ML estimates for real and hypothetical materials (not first-principles results):

Q: What does ML-r2SCAN+rVV10 give for Pmc21 InGaN2(100) [wurtzite (11-20)]/P63/mmc BN(0001) (remark: this method failed a lab check)?
A: The work of separation is 0.44 J/m2.

Q: What does ML-DFT-r2SCAN give for crystalline N deposited on HfO2, interfacial oxygen 7 nm⁻² (remark: a learned potential made the glass; this method failed a lab check)?
A: The effective work function is 4.92 eV.

Q: What does ML-DFT-r2SCAN give for Au1 Fe1 Zn4 in P6/mmm, No. 191?
A: The predicted electronic band gap is 0.00 eV.

Task: estimate the ML-DFT-r2SCAN result for amorphous GeAsSe (atomic ratio Ge:As:Se = 25:26:49) (remark: a learned potential made the glass).
Answer: dielectric constant κ (static) 11.4

Q: What does ML-r2SCAN+rVV10 give for monolayer MoSi2N4 on Os(0001)?
A: The W_ad (unrelaxed) is 0.45 J/m2.

Q: What does ML-r2SCAN+rVV10 give for Fd-3m PrPt2(100)/Fd-3m ZrW2(100) (remark: this method failed a lab check)?
A: The work of separation is 4.42 J/m2.

Task: estimate the ML-r2SCAN+rVV10 result for the (001) surface plane of Ba2 In3 in P21/c, No. 14.
Answer: γ_surf 0.60 J/m2

Task: estimate the ML-DFT-r2SCAN result for Li2SrHfO4 in R-3 (at 300 K).
Answer: lattice thermal conductivity κ_l in the absence of isotopic disorder 4.0 W m-1 K-1

Q: What does ML-DFT-r2SCAN give for Cu1 Rh2 in Cmcm, No. 63?
A: The plasma frequency is 5.02 eV.

Task: estimate the ML-DFT-r2SCAN result for the (201) surface plane of ordered Zr0.5Ti0.5O2 in P42/mnm, No. 136.
Answer: VBM depth below vacuum 7.41 eV

Q: What does ML-r2SCAN+rVV10 give for the (001) surface plane of Nb5 Se2 in I4/mmm, No. 139?
A: The γ_surf is 0.29 J/m2.

Q: What does ML-HSE06 + spin-orbit coupling give for the interface of Cd0.4375Mg0.5625S0.4375Te0.5625 with CdS0.625Te0.375, strained to CdSe (110) (remark: this method failed a lab check)?
A: The conduction-band edge of CdS0.625Te0.375 above that of Cd0.4375Mg0.5625S0.4375Te0.5625 is -0.68 eV.